1. Y3Si5 on 3C-SiC(110): ML-r2SCAN specific interfacial energy 1.98 J m-2
2. Sr on InAlAs2(110): ML-r2SCAN specific interfacial energy -2.35 J m-2
3. Ta2Ni on ZnTe(110): ML-r2SCAN specific interfacial energy 1.15 J m-2
4. YAu on In2AsP(001): ML-r2SCAN specific interfacial energy -0.69 J m-2
5. NbCrN on AlGaN2(10-10): ML-r2SCAN specific interfacial energy 0.37 J m-2
6. TiC on Ga2AsSb(001): ML-r2SCAN specific interfacial energy 0.90 J m-2
7. PtZn on InGaP2(110): ML-r2SCAN specific interfacial energy 0.73 J m-2
8. VIr on GaN(000-1): ML-r2SCAN specific interfacial energy 1.06 J m-2
9. Pt2Si on 4H-SiC(000-1): ML-r2SCAN specific interfacial energy 1.35 J m-2
10. YSe on H-terminated diamond(001): ML-r2SCAN specific interfacial energy 0.60 J m-2
11. Nb3In on CdTe(110): ML-r2SCAN specific interfacial energy 0.79 J m-2
12. Pt2Ge on AlN(000-1): ML-r2SCAN specific interfacial energy 1.63 J m-2
13. AuCu3 on In2AsP(110): ML-r2SCAN specific interfacial energy 0.80 J m-2
14. MgB2 on CdSe(10-10): ML-r2SCAN specific interfacial energy 0.33 J m-2
15. InBi on Si(110), with segregated N: ML-r2SCAN specific interfacial energy 0.39 J m-2
16. TaB2 on AlGaN2(0001): ML-r2SCAN specific interfacial energy -0.12 J m-2
17. WIr on InAs(001): ML-r2SCAN specific interfacial energy 1.30 J m-2
18. HfC on CdSe(0001): ML-r2SCAN specific interfacial energy 0.01 J m-2
19. CrB2 on AlGaN2(000-1): ML-r2SCAN specific interfacial energy 2.03 J m-2
20. Yb on diamond(110): ML-r2SCAN specific interfacial energy 3.35 J m-2
21. Zr5Ge3 on ZnS(110): ML-r2SCAN specific interfacial energy -0.06 J m-2
22. YGa2 on CdSe(10-10): ML-r2SCAN specific interfacial energy -0.45 J m-2
23. TiZn3 on AlP(110): ML-r2SCAN specific interfacial energy 0.72 J m-2
24. IrSn on InAlP2(110): ML-r2SCAN specific interfacial energy 0.64 J m-2